Machine-learning estimates for possibly hypothetical materials:

With ML-hybrid DFT (HSE06), we obtain for the (10-11) face of TeIrO4 (R-3, no. 148) (from the bulk band edges) an electron affinity of 4.23 eV. With ML-r2SCAN+U, we obtain for the (101) face of Mn5V(PO4)6 (P1, no. 1) (from the bulk band edges) an electron affinity of 5.54 eV.